Calculated results with some random noise added

| Compound | Space group | Case | Theory | Remark | Result |
|---|---|---|---|---|---|
| 4H-SiC | - | As–F complex (As_Si–F_C) | approximate HSE06 | - | binding energy (positive if they attract) (between neutral defects) 2.57 eV |
| wurtzite ZnO | - | Li–Si complex (Li_Zn–Si_Zn) | approximate HSE06 | a level of Li_Zn(0) may be missing; Li_Zn probably holds its hole too weakly here | binding energy (positive if they attract) (between neutral defects) 3.57 eV |
| wurtzite GaN | P63mc | Mn on Ga's site next to interstitial Li | approximate HSE06 | - | binding energy (positive if they attract) (between neutral defects) 2.44 eV |
| monoclinic HfO2 | P2_1/c | C–C complex (C_O–C_O) | approximate HSE06 | a level of C_O–C_O may be missing | binding energy (positive if they attract) (C_O(+1) + C_O(+1) → C_O–C_O(+2)) 6.27 eV |
| α-Ge | - | Al–Si complex (Al_Ge–Si_Ge) | approximate HSE06 | - | binding energy (positive if they attract) (between neutral defects) -0.41 eV |
| 2H-WSe2 | P63/mmc | Ta on W's site next to a vacancy of Se | approximate HSE06 | - | binding energy (positive if they attract) (Ta_W(-1) + v_Se(0) → Ta_W–v_Se(-1)) 0.37 eV |
| alpha-quartz SiO2 | - | Hf–Na complex (Hf_Si–Na_i) | approximate HSE06 | - | binding energy (positive if they attract) (Hf_Si(0) + Na_i(+1) → Hf_Si–Na_i(+1)) 0.04 eV |
| wurtzite AlN | P63mc | O on N's site next to Si on Al's site | approximate HSE06 | - | binding energy (positive if they attract) (between neutral defects) 2.09 eV |
| c-Si | - | Zn-vacancy complex (Zn_Si–Vac_Si) | approximate HSE06 | - | binding energy (positive if they attract) (between neutral defects) 2.45 eV |
| monoclinic ZrO2 | P2_1/c | Cl–Ta complex (Cl_O–Ta_Zr) | approximate HSE06 | - | binding energy (positive if they attract) (between neutral defects) 0.74 eV |
| monoclinic Ga2O3 | - | Ge–Sn complex (Ge_Ga–Sn_Ga) | approximate HSE06 | - | binding energy (positive if they attract) (Fermi level at mid-gap) -0.39 eV |
| θ-Al2O3 | C2/m | aluminum–oxygen divacancy (Vac_Al–Vac_O) | approximate HSE06 | - | binding energy (positive if they attract) (v_Al(-2) + v_O(+2) → v_Al–v_O(0)) 3.84 eV |